Neural-network predictions for real and hypothetical materials (not first-principles results)

[ML-r2SCAN with HSE06 band edges] Zr3Cu4Si2–GaN (000-1) interface (remark: this method failed a lab check): n-type Schottky barrier = 0.84 eV
[ML-r2SCAN with HSE06 band edges] TaNi3–InAlP2 (001) interface (remark: this method failed a lab check): n-type Schottky barrier = 1.11 eV
[ML-r2SCAN with HSE06 band edges] Hf3Rh5–Si (110) interface, with La segregation (remark: this method failed a lab check): n-type Schottky barrier = 0.53 eV
[ML-r2SCAN with HSE06 band edges] PtSi–diamond (110) interface (remark: this method failed a lab check): n-type Schottky barrier = 4.41 eV
[ML-r2SCAN with HSE06 band edges] Zr–ZnO (10-10) interface (remark: this method failed a lab check): n-type Schottky barrier = -0.13 eV
[ML-r2SCAN with HSE06 band edges] Hf5Ge3–GaAs (100) interface (remark: this method failed a lab check): n-type Schottky barrier = 0.61 eV
[ML-r2SCAN with HSE06 band edges] TiB–O-terminated diamond (100) interface (remark: this method failed a lab check): n-type Schottky barrier = 3.22 eV
[ML-r2SCAN with HSE06 band edges] Dy on β-Ga2O3(001) (remark: this method failed a lab check; 4f levels left out): n-type Schottky barrier = -0.06 eV
[ML-r2SCAN with HSE06 band edges] Y5Sn3–Si (111) interface, with Cl segregation (remark: this method failed a lab check): n-type Schottky barrier = 0.31 eV
[ML-r2SCAN with HSE06 band edges] Pd2Ga–AlGaN2 (10-10) interface (remark: this method failed a lab check): n-type Schottky barrier = 2.20 eV
[ML-r2SCAN with HSE06 band edges] Ni2Si–c-BN (001) interface (remark: this method failed a lab check): n-type Schottky barrier = 3.32 eV
[ML-r2SCAN with HSE06 band edges] ScAs–ZnO (000-1) interface (remark: this method failed a lab check): n-type Schottky barrier = 0.24 eV